# Predictions of a model fitted to DFT for possibly hypothetical materials

With ML-PBEsol, we obtain for the (0001) surface of Mg2TiO4 (space group P-3) an ionization potential of 6.00 eV.

Calculations on zirconium tetrabromide (space group P2/c) with ML-r²SCAN+rVV10 yield an effective mass of electrons of 3.7 m0.

Calculations on NiSr3Hf4O12 (space group P4/mmm) with ML-HSE06 yield a predicted VBM–CBM gap of 4.74 eV.

With ML-HSE06, we obtain for NaTlSrF6 (space group P-31c) a predicted VBM–CBM gap of 5.88 eV.

With ML-r2SCAN, we obtain for HfAu3Ge2 (space group P63/mmc) a predicted VBM–CBM gap of 0.00 eV.

Calculations on Ta(110) on MgO(110) (rock salt structure) with ML-r²SCAN+rVV10 with HSE06 band edges yield a barrier height Φ_Bn of 2.35 eV.

Calculations on CoCuBe6 (space group Fm-3m) with ML-r2SCAN yield a Drude plasma frequency of 5.74 eV.

Calculations on the (010) surface of CsAlBr3 (space group P21/c) with ML-r²SCAN+rVV10 yield an ionization potential of 6.03 eV.